Estimates, from a fitted model

For each compound: ML-estimated Young's modulus [GPa]; ML-estimated thermal conductivity [W/(m K)]
SrLa2Nd2O7 = 140, 1.5
Ti0.54Fe0.37In0.0054Al0.0846 = 180, 10
TiIn$_{0.87}$N$_{0.13}$ = 150, 2.6
Ga$_3$Rh$_2$ = 170, 19
Se$_3$Sn = 38, 1.5
Co$_{1.19}$Pt$_{0.51}$Sn (P6$_3$/mmc, #194) = 180, 16
VHfTiN$_2$C = 420, 14
Ta$_{0.62}$Fe$_{0.38}$ = 270, 11
Nb$_{0.1}$V$_{0.9}$C (Fm$\bar{3}$m, #225) = 470, 31
Pr3VO5 = 150, 3.0
Nb0.7Ta2.3 = 160, 50
Cd$_2$Al = 56, 71
P$_3$W$_5$ = 320, 14
SiC$_{1.017}$B$_{0.0045}$Ni$_{0.0105}$ = 410, 160
VC$_{0.176}$Au$_{0.704}$ = 180, 6.2
BaMgNiAs$_2$ = 77, 11
Ti$_{0.72}$Nb$_{0.28}$C = 490, 36
Hf$_2$SnSi = 170, 21
HfFeNi = 190, 11
Ca$_2$Eu$_2$SnGe$_3$ = 73, 4.9
NbTiFe (Im$\bar{3}$m, #229) = 180, 17
Ca$_2$O$_{11}$Ti$_3$Y$_2$ = 220, 2.0
Cr0.6Mo0.4B2 = 440, 36
TePb8W2O14 = 49, 0.8
Bi$_5$Ce$_3$Co$_8$La$_8$Ni$_3$ = 66, 1.1
Pt4Cu = 200, 52
Cs$_2$NiB$_2$ = 29, 3.3
Sc$_3$AlCN = 250, 21
Ga$_2$Fe$_2$Ag$_2$S$_7$ = 53, 1.5
VP$_{0.8415}$As$_{0.0935}$ = 260, 7.3
Mn$_6$Ni$_{16}$Ge$_7$ = 140, 12
BaSr$_4$Co$_2$N$_4$ = 67, 1.6